Rough figures, taken from calculations and perturbed at random

At the approximate HSE06 level, a nearest-neighbor pair of F on the O site and C replacing an O atom in monoclinic Ga2O3 shows a binding energy, neutral complex from neutral partners of 1.46 eV. At the approximate HSE06 level, the nearest-neighbour pair of an extra O atom between lattice sites and a single Ge vacancy in α-Ge shows a reaction energy gain for v_Ge(-2) + O_i(0) → v_Ge–O_i(-2) of 0.96 eV. According to approximate HSE06, a complex of Si replacing a Hf atom and Sr on the Hf site in monoclinic HfO2 (space group P21/c) (remark: some electrons of Si_Hf–Sr_Hf(-4) may be the host's own; some electrons of Si_Hf(-2) may be the host's own) has a binding energy (positive if they attract) (Si_Hf(-2) + Sr_Hf(-2) → Si_Hf–Sr_Hf(-4)) of -0.87 eV. According to approximate HSE06, Ag migration by the interstitial mechanism in SiC (space group P63mc) (4H, charge +1) has a migration enthalpy (within the (0 0 1) plane) of 0.64 eV. According to approximate HSE06, a nearest-neighbor pair of Pt at a Si site and As on the Si site in silicon has a binding energy evaluated at mid-gap of 0.83 eV. According to approximate HSE06, a complex of P on the Se site and the W vacancy in 2H-WSe2 (space group P63/mmc) (remark: P_Se–v_W(+1) can rearrange into a lower defect; P_Se–v_W(0) can rearrange into a lower defect; P_Se–v_W can rearrange into a lower defect) has a +1/0 transition level relative to the CBM (downward) of 1.59 eV. According to approximate HSE06, a nearest-neighbor pair of a hydrogen atom at an interstitial site and a vacant oxygen site in Hf0.5Zr0.5O2 in hafnia's polar orthorhombic form, with Hf and Zr in alternate (001) planes (remark: the atom fills the vacancy) has an energy gain upon v_O(0) + H_i(+1) → v_O–H_i(+1) of 2.61 eV. According to approximate HSE06, Cl(i), q = +1 in ZrSiO4 (space group I41/amd) (zircon-type) has a migration barrier (along [0 0 1]) of 0.15 eV. At the approximate HSE06 level, Na at a site normally held by Ca and a vacancy left by a missing F atom side by side in CaF2 (space group Fm-3m) shows a binding energy (positive if they attract) (Fermi level at the conduction band's bottom) of -0.83 eV. According to approximate HSE06, Sc at a site normally held by Al adjacent to one O atom in place of a host N atom in wurtzite AlN has a binding energy for all-neutral constituents of 1.21 eV. At the approximate r2SCAN level, Cl substituting O and migrating via a O vacancy with charge +3 in wurtzite BeO (remark: The guest and the vacancy have formal charges of one sign, so they may repel, and be kept together only by the definition) shows an activation energy for migration (within the (0 0 1) plane) of 2.37 eV. According to approximate HSE06, the nearest-neighbour pair of a vacant La site and one Al atom in place of a host La atom in hexagonal La2O3 (space group P-3m1) (remark: Al_La–v_La can rearrange into a lower defect) has a pair binding energy (Al_La(0) + v_La(-3) → Al_La–v_La(-3)) of 0.35 eV. At the approximate HSE06 level, the first-neighbour pair formed by an extra H atom between lattice sites and Mn substituting for Ga in wurtzite GaN shows a charge-conserving binding energy for Mn_Ga(0) + H_i(+1) → Mn_Ga–H_i(+1) of 0.44 eV. At the approximate HSE06 level, Ga on Sn's site next to Zn on Sn's site in rutile SnO2 (remark: the host may rearrange around Ga_Sn–Zn_Sn(-1)) shows an association energy for Ga_Sn(-1) + Zn_Sn(0) → Ga_Sn–Zn_Sn(-1) of 0.83 eV. According to approximate HSE06, the P_Si-P_Si pair in β-Si3N4 has a complex binding energy, P_Si(-1) + P_Si(+1) → P_Si–P_Si(0) of 1.26 eV. At the approximate r2SCAN level, mobile interstitial Zr with charge +4 in quartz-type GeO2 shows a long-range migration barrier (along [0 0 1]) of 0.73 eV. At the approximate r2SCAN level, interstitial Si atoms in the 0 charge state in YOF (rhombohedral) (remark: In r2SCAN a form with the displaced host atom further from the guest, or the host further rearranged, lies up to 0.4 eV below the lowest compact form; In r2SCAN the search met a form with two or more host atoms on other elements' sites, 1.7 eV under the path's top) shows a migration barrier (within the (0 0 1) plane) of 1.28 eV. According to approximate HSE06, a nearest-neighbor pair of Ti in place of one Al atom and Si on the Al site in α-Al2O3 has a transition level above valence band (0/-1) of 7.64 eV. According to approximate r2SCAN, interstitially diffusing Br carrying total charge +1 in In2O3 (space group Ia-3) (bixbyite) has a migration barrier (in all three dimensions) of 1.29 eV. At the approximate HSE06 level, the Nb_Zr-F_i pair in monoclinic ZrO2 (remark: Nb_Zr–F_i can rearrange into a lower defect; F_i can rearrange into a lower defect) shows an energy gain upon Nb_Zr(0) + F_i(-1) → Nb_Zr–F_i(-1) of -0.1 eV. At the approximate HSE06 level, the nearest-neighbour pair of a single O atom replacing As and the C_As substitutional defect in zinc-blende AlAs shows a binding energy (positive if they attract) (between neutral defects) of 2.21 eV. At the approximate r2SCAN level, P migration by the vacancy mechanism in InGaAs2 (space group P-4m2) (ordered zinc-blende, on As's site, paired with a vacancy of As, charge +1) shows a migration energy (within the (0 0 1) plane) of 1.99 eV. At the approximate HSE06 level, a complex of magnesium on the scandium site and a missing scandium atom in bixbyite Sc2O3 (remark: Mg_Sc–v_Sc(+1) can rearrange into a lower defect; the host may rearrange around Mg_Sc–v_Sc(+1); the host may rearrange around v_Sc(+1)) shows a charge-conserving binding energy for Mg_Sc(0) + v_Sc(+1) → Mg_Sc–v_Sc(+1) of 1.03 eV. At the approximate HSE06 level, S_O with a neighbouring V_O, q = +2 in rhombohedral LaAlO3 shows a migration enthalpy (in all three dimensions) of 1.52 eV.